Sc4CoRh2Ga [R-3m, rhombohedral] was studied in ML-r2SCAN meta-GGA, where its formation enthalpy equals -0.8 eV/atom.